A fitted model's guesses for materials that may not exist (not simulated directly):

When the ML SnO/IrTe2 interface is calculated with ML-r²SCAN+rVV10 with HSE06 band edges (remark: this method failed a lab check), the n-type Schottky barrier height is 2.26 eV.